Approximate values: calculated results with some random noise added.

Method: approximate HSE06; property: interfacial segregation energy relative to bulk Al₀.₂₅Ga₀.₇₅N; structure: the Al₀.₂₅Ga₀.₇₅N/GaN(0001) heterojunction with an interfacial Sb_N defect (2.85×10¹⁴ cm⁻²); value: about -0.44 eV.
Property: energy of segregation from the germanium interior to the interface; system: the chlorine interstitial defect at the interface formed by Si₀.₅Ge₀.₅ on the (001) face of germanium (1.55×10¹⁴ cm⁻²) (remark: the alloy is an ordered stand-in); approximate HSE06 value: about -0.24 eV.
The approximate r²SCAN functional places the energy of segregation from the silicon interior to the interface for Si₀.₅Ge₀.₅ on (111) Si with P substitution for either Ge or Si at the interface (1.95×10¹⁴ cm⁻²) (remark: the alloy is an ordered stand-in) at about 0.0 eV.
Within the approximate r²SCAN approximation, the energy of segregation from the germanium interior to the interface for Br as an interstitial at the interface of Ge on Si0.25Ge0.75(001) (0.79×10¹⁴ per cm²) (remark: the alloy is an ordered stand-in) takes the value -0.03 eV.
Evaluating the interfacial segregation energy relative to bulk GaSb for the hydrogen interstitial at the interface between InAs and the GaSb(001) substrate (1.33×10¹⁴ cm⁻²) with approximate HSE06 gives -0.01 eV.
Going by approximate HSE06, the energy of segregation from the silicon interior to the interface for substitutional S on the Si site at the GaP/Si(001) interface (1.69×10¹⁴ cm⁻²) should be -0.33 eV.
Entry for Cu as an interstitial at the interface of Si0.5Ge0.5 on Si(111) (1.95×10¹⁴ per cm²) (remark: another sort of site lies lower; the alloy is an ordered stand-in): approximate HSE06 interfacial segregation energy relative to bulk Si₀.₅Ge₀.₅ = -0.22 eV.
Approximate r²SCAN puts the interfacial segregation energy relative to bulk GaN for the hydrogen interstitial at the interface between AlN and the GaN(0001) substrate (2.85×10¹⁴ cm⁻²) at about -0.02 eV.
With exchange and correlation described by approximate r²SCAN, the interfacial segregation energy relative to bulk In₀.₂₅Ga₀.₇₅As for Ga- or In-site Al at the In₀.₂₅Ga₀.₇₅As-on-GaAs(001) interface (1.56×10¹⁴ cm⁻²) is about -0.01 eV.
Based on approximate r²SCAN, the interfacial segregation energy relative to bulk GaN for the AlN/GaN(0001) heterojunction with an interfacial O_N defect (2.85×10¹⁴ cm⁻²) is estimated at about 0.1 eV.
The predicted energy of segregation from the germanium interior to the interface for substitutional Al on Ge or Si sites at the Si₀.₅Ge₀.₅/Ge(001) interface (1.55×10¹⁴ cm⁻²) (remark: the alloy is an ordered stand-in), using approximate r²SCAN, is 0.0 eV.
According to approximate r²SCAN, the energy of segregation from the silicon interior to the interface for the sodium interstitial defect at the interface formed by Si₀.₇₅Ge₀.₂₅ on the (001) face of silicon (1.69×10¹⁴ cm⁻²) (remark: the alloy is an ordered stand-in) equals about -0.2 eV.
For the Ge/Si₀.₂₅Ge₀.₇₅(001) heterojunction with an interfacial Ge or Si atom replaced by Mg (1.59×10¹⁴ cm⁻²) (remark: the alloy is an ordered stand-in), the approximate HSE06 energy of segregation from the germanium interior to the interface is 0.05 eV.
Q: What is the approximate r²SCAN energy of segregation from the germanium interior to the interface for substitutional Be on Ge or Si sites at the Si₀.₅Ge₀.₅/Ge(001) interface (1.55×10¹⁴ cm⁻²) (remark: the alloy is an ordered stand-in)? A: about 0.00 eV.
Within approximate r²SCAN, the interfacial segregation energy relative to bulk AlAs for the fluorine interstitial at the interface between AlAs and the GaAs(001) substrate (1.56×10¹⁴ cm⁻²) comes to about -0.1 eV.
The energy of segregation from the silicon interior to the interface for Si₀.₅Ge₀.₅ on (111) Si with Te substitution for either Ge or Si at the interface (0.65×10¹⁴ cm⁻²) (remark: the alloy is an ordered stand-in), according to approximate r²SCAN, is about 0.02 eV.
With approximate HSE06, the energy of segregation from the silicon interior to the interface for Sb in place of Ge or Si at the interface of Si0.5Ge0.5 on Si(110) (1.19×10¹⁴ per cm²) (remark: the alloy is an ordered stand-in) is -0.01 eV.
